Estimated by a model fitted to DFT

surrogate HSE06 run on cubic Y2O3, Hf on Y's site next to Li on Y's site finished: binding energy (positive if they attract) (Fermi level at the conduction band's bottom) = 0.1 eV
ML-predicted HSE06 run on monoclinic ZrO2, interstitial C directly beside W substituting for Zr finished: binding energy (positive if they attract) (W_Zr(0) + C_i(-1) → W_Zr–C_i(-1)) = 1.57 eV
ML-HSE06 run on β-Si3N4 [P63/m], O_N-N_i complex finished: complex binding energy, O_N(+1) + N_i(0) → O_N–N_i(+1) = 0.54 eV
ML-HSE06 run on beta-Ga2O3 [C2/m], nearest-neighbor pair of a gallium interstitial and gallium on the oxygen site finished: energy lowering upon pairing, Ga_O(-1) + Ga_i(+3) → Ga_O–Ga_i(+2) = 2.57 eV
ML-estimated HSE06 run on alpha-GaN, F at a N site next to Sn in place of one Ga atom finished: binding energy for all-neutral constituents = 1.11 eV
surrogate HSE06 run on monoclinic HfO2, one Sc atom in place of a host Hf atom and one Ta atom in place of a host Hf atom side by side finished: pair binding energy (Sc_Hf(0) + Ta_Hf(+1) → Sc_Hf–Ta_Hf(+1)) = 0.07 eV
ML-estimated HSE06 run on bixbyite In2O3 [Ia-3], vacant In site as a nearest neighbour of Sr substituting for In finished: binding energy (positive if they attract) (Fermi level at the conduction band's bottom) = -0.65 eV
ML-estimated HSE06 run on cubic BN, Hf on the B site paired with an extra, interstitial Be atom finished: binding energy (positive if they attract) (Hf_B(-1) + Be_i(0) → Hf_B–Be_i(-1)) = 1.9 eV
ML-predicted HSE06 run on wurtzite AlN, B substituting for Al next to W in place of one Al atom finished: binding energy (positive if they attract) (B_Al(0) + W_Al(+2) → B_Al–W_Al(+2)) = 0.34 eV
ML-hybrid DFT (HSE06) run on diamond-cubic Ge [Fd-3m], N on Ge's site next to interstitial vanadium (V, which isn't a vacancy) finished: complex binding energy (N_Ge[-1] + vanadium_i[+1] ⇌ (N_Ge-vanadium_i)[0], energy released on pairing) = 1.85 eV
ML-estimated HSE06 run on corundum (Al2O3), Ta_Al-Ni_i pair finished: pair binding energy (Ta_Al(+2) + Ni_i(+1) → Ta_Al–Ni_i(+3)) = -0.83 eV
surrogate HSE06 run on 4H-SiC [P63mc], C-on-Si substitution next to Sn substituting for C finished: E_B (neutral) = 1.87 eV
ML-HSE06 run on α-quartz SiO2 [P3221], complex of Ba replacing a Si atom and a vacant Si site finished: reaction energy gain for Ba_Si(-1) + v_Si(0) → Ba_Si–v_Si(-1) = 4.4 eV
ML-predicted HSE06 run on zinc-blende GaAs, nearest-neighbour pair of Cl at an interstitial site and a single N atom replacing As finished: energy lowering upon pairing, N_As(0) + Cl_i(+1) → N_As–Cl_i(+1) = 0.79 eV
ML-predicted HSE06 run on cubic diamond (C), first-neighbour pair formed by the Bi_C substitutional defect and the V_C defect finished: fixed-charge binding energy (q = +1) = 8.95 eV
ML-estimated HSE06 run on sinoite (Si2N2O), Li occupying one Si site directly beside an extra Cr atom between lattice sites finished: energy gain upon Li_Si(-2) + Cr_i(+1) → Li_Si–Cr_i(-1) = 3.55 eV